formula & space group & functional & result \\
\hline
HgMn3S4 & P-43m & ML-DFT-r2SCAN & mean linear thermal expansion at 300 K 4.2 ppm/K \\
ThMgAl44Si14 & P2 & ML-r²SCAN, quasi-harmonic to first order & mean linear thermal expansion at 300 K by r2SCAN 14.4 10⁻⁶/K \\
ZnSi23 & R3c & ML-r²SCAN, quasi-harmonic to first order & mean linear thermal expansion at 300 K by r2SCAN 3.8 10⁻⁶/K \\
Li2BeTc2Si3N8 & P6_3/mmc & ML-r²SCAN+rVV10, quasi-harmonic to first order & mean linear thermal expansion at 300 K by r2SCAN 6.2 10⁻⁶/K \\
Hf15Zr5Sb12Pd4 & F-43m & ML-r²SCAN, quasi-harmonic to first order & mean linear thermal expansion at 300 K by r2SCAN 8.4 10⁻⁶/K \\
HfCrSb & P-62m & ML-DFT-r2SCAN & mean linear thermal expansion at 300 K 11.9 ppm/K \\
Sc2Se2O & C2/m & ML-DFT-r2SCAN & mean linear thermal expansion at 300 K 10.7 ppm/K \\
Sc8Si7Ni7GeRh & C2/m & ML-DFT-r2SCAN & mean linear thermal expansion at 300 K 10.2 ppm/K \\